Predictions of a model fitted to DFT for known or invented materials:

ML-HSE06 run on Sr3HfSn2O9 (No. 164) finished: estimated band gap = 4.75 eV
ML-HSE06 run on Ca2TaMoO6 (P21/c) finished: estimated band gap = 2.34 eV